Surrogate-model predictions

We ran ML-r2SCAN+rVV10 on the MgCO3 (10−14)/Ti (0001) interface (remark: this method failed a lab check: a work of adhesion's change between two substrates) and found that its work of separation is 1.6 J/m2.
When Pnma HfSi(001) on P42/nmc ZrO2(001) is calculated with ML-r2SCAN+rVV10 (remark: this method failed a lab check: work of separation), the work of separation is 1.97 J/m2.
We ran ML-r2SCAN+rVV10 on an orthorhombic Pb3O4 (110)/cubic Rb2PtCl6 (111) junction and found that its work of separation is 0.31 J/m2.
When the TiC (110)/Pb (111) interface is calculated with ML-r2SCAN+rVV10 (remark: this method has passed no lab check, and failed one on pairs that react), the work of separation is 2.02 J/m2.
When a rhombohedral AgScO2 (01-12)/trigonal MgI2 (01-11) junction is calculated with ML-r2SCAN+rVV10, the work of separation is 0.5 J/m2.
We ran ML-r2SCAN+rVV10 on P6/mmm LaCu2(0001) on Im-3m Li(111) and found that its work of separation is 1.99 J/m2.
We ran ML-r2SCAN+rVV10 on a hexagonal WB2 (0001)/orthorhombic AgCuS (001) junction (remark: this method failed a lab check: work of separation) and found that its work of separation is 3.53 J/m2.
When a C15 MgCu2 (111)/hexagonal WS2 (0001) junction is calculated with ML-r2SCAN+rVV10 (remark: this method failed a lab check: work of separation), the work of separation is 0.84 J/m2.
We ran ML-r2SCAN+rVV10 on a cubic YB6 (110)/bcc Nb (110) junction and found that its work of separation is 4.28 J/m2.
We ran ML-r2SCAN+rVV10 on a tetragonal ZnSnP2 (100)/trigonal MgBe2N2 (10-11) junction and found that its work of separation is 0.44 J/m2.
We ran ML-r2SCAN+rVV10 on a tetragonal CuAl2 (211)/chalcopyrite CuBS2 (101) junction (remark: this method failed a lab check: work of separation) and found that its work of separation is 1.76 J/m2.
When a hexagonal MnTe (0001)/trigonal PtS2 (0001) junction is calculated with ML-r2SCAN+rVV10, the work of separation is 0.24 J/m2.
We ran ML-r2SCAN+rVV10 on P-3m1 Co2AlSi2(01-11) on Fm-3m Rh(100) and found that its work of separation is 5.24 J/m2.
When Cmcm TaB(001) on Cmcm InPO4(001) is calculated with ML-r2SCAN+rVV10 (remark: this method failed a lab check: work of separation), the work of separation is 2.83 J/m2.
When a hexagonal Sc5Si3 (0001)/hexagonal TlInS2 (0001) junction is calculated with ML-r2SCAN+rVV10 (remark: this method failed a lab check: work of separation), the work of separation is 1.59 J/m2.
We ran ML-r2SCAN+rVV10 on a bcc Nb (110)/α-MoGe2 (101) junction and found that its work of separation is 4.03 J/m2.
When a rhombohedral NaLuS2 (10-14)/perovskite CaSnO3 (001) junction is calculated with ML-r2SCAN+rVV10, the work of separation is 0.91 J/m2.
We ran ML-r2SCAN+rVV10 on an orthorhombic NiSi (111)/tetragonal SrS2 (001) junction (remark: this method failed a lab check: work of separation) and found that its work of separation is 2.14 J/m2.
When a cubic YIr2 (110)/cubic ScS (100) junction is calculated with ML-r2SCAN+rVV10, the work of separation is 2.89 J/m2.
When an α-Ti3SiC2 (0001)/orthorhombic BaPbO3 (110) junction is calculated with ML-r2SCAN+rVV10 (remark: this method failed a lab check: work of separation), the work of separation is 4.79 J/m2.
When a hexagonal WC (11-20)/cubic C (100) junction is calculated with ML-r2SCAN+rVV10 (remark: this method failed a lab check: work of separation), the work of separation is 5.22 J/m2.
When Mg(0001) on Ta-ended TaB2(0001) (aluminium diboride structure) is calculated with ML-r2SCAN+rVV10 (remark: this method has passed no lab check, and failed one on pairs that react), the work of separation is 3.02 J/m2.
When the NbC (001)/Au (001) interface is calculated with ML-r2SCAN+rVV10 (remark: this method has passed no lab check, and failed one on pairs that react), the work of separation is 2.04 J/m2.
We ran ML-r2SCAN+rVV10 on a tetragonal GeO2 (100)/cubic Ag3PO4 (110) junction and found that its work of separation is 0.57 J/m2.